ML-r2SCAN+rVV10 with HSE06 band edges predicts that Bi2O2Se(101) on top of SrTiO3(100) has a valence offset (film less substrate) of 1.43 eV.
ML-r2SCAN+rVV10 with HSE06 band edges predicts that Sr2SnS4(100) on top of Ca2Ge(001) has a valence offset (film less substrate) of -3.03 eV.
ML-r2SCAN+rVV10 with HSE06 band edges gives Fm-3m PbS(110) on P4/mbm RbAlF4(001) a valence offset (film less substrate) of 3.89 eV.
ML-r2SCAN+rVV10 with HSE06 band edges gives BaSe(100) on top of BeS(110) a valence offset (film less substrate) of 1.28 eV.
ML-r2SCAN+rVV10 with HSE06 band edges predicts that MnPS3(001) on top of Ge(100) has a valence offset (film less substrate) of -2.23 eV.
ML-r2SCAN+rVV10 with HSE06 band edges gives Ag3PO4(100) on top of tetragonal GeO2(100) a valence offset (film less substrate) of 1.77 eV.
ML-r2SCAN+rVV10 with HSE06 band edges predicts that CeO2(111) on top of rhombohedral Al2O3(11-23) has a valence offset (film less substrate) of -0.22 eV.
ML-r2SCAN+rVV10 with HSE06 band edges gives Fm-3m SrTe(100) on Pmc21 ScAlN2(010) [wurtzite (10-10)] a valence offset (film less substrate) of 0.55 eV.
ML-r2SCAN+rVV10 with HSE06 band edges predicts that ZnAl2Se4(001) on top of CaF2(111) has a valence offset (film less substrate) of 4.78 eV.
ML-r2SCAN+rVV10 with HSE06 band edges predicts that BaSnO3(100) on top of Ca2Si(001) has a valence offset (film less substrate) of -3.35 eV.
ML-r2SCAN+rVV10 with HSE06 band edges gives KBr(100) on top of AlSb(110) a valence offset (film less substrate) of -3.08 eV.
ML-r2SCAN+rVV10 with HSE06 band edges gives CuNbO3(110) on top of BeSe(100) a valence offset (film less substrate) of -0.92 eV.
ML-r2SCAN+rVV10 with HSE06 band edges predicts that Ga2AsP(112) [zincblende (110)] on top of SnO2(100), lattice match 2 has a valence offset (film less substrate) of 3.02 eV.
ML-r2SCAN+rVV10 with HSE06 band edges gives CaF2(110) on top of SrHBr(001) a valence offset (film less substrate) of -2.24 eV.
ML-r2SCAN+rVV10 with HSE06 band edges gives R-3m Ba3Nb2O8(01-15) on Pnnm OsSb2(110) a valence offset (film less substrate) of -2.95 eV.
ML-r2SCAN+rVV10 with HSE06 band edges predicts that P63mc AlN(0001)A on Ibam Na3AgO2(110) has a valence offset (film less substrate) of -0.62 eV.
ML-r2SCAN+rVV10 with HSE06 band edges gives PdSe(001) on top of PbZrO3(001) a valence offset (film less substrate) of 0.66 eV.
ML-r2SCAN+rVV10 with HSE06 band edges gives trigonal La2O3(0001) on top of LiC(101) a valence offset (film less substrate) of 0.36 eV.
ML-r2SCAN+rVV10 with HSE06 band edges gives BaZrN2(001) on top of SrMoO4(001) a valence offset (film less substrate) of 4.12 eV.
ML-r2SCAN+rVV10 with HSE06 band edges predicts that MgF2(100) on top of CaZn2P2(0001) has a valence offset (film less substrate) of -6.78 eV.
ML-r2SCAN+rVV10 with HSE06 band edges predicts that Ag3PSe4(010) on top of SiO2(001) [P41212] has a valence offset (film less substrate) of 3.54 eV.
ML-r2SCAN+rVV10 with HSE06 band edges gives CdF2(111) on top of Zn2PN3(100) a valence offset (film less substrate) of -3.30 eV.
ML-r2SCAN+rVV10 with HSE06 band edges gives I-42d CuBSe2(101) on P63mc AlN(10-10) a valence offset (film less substrate) of 2.16 eV.
ML-r2SCAN+rVV10 with HSE06 band edges predicts that LiCl(100) on top of TmNiSb(110), lattice match 2 (remark: 4f levels left out) has a valence offset (film less substrate) of -5.06 eV.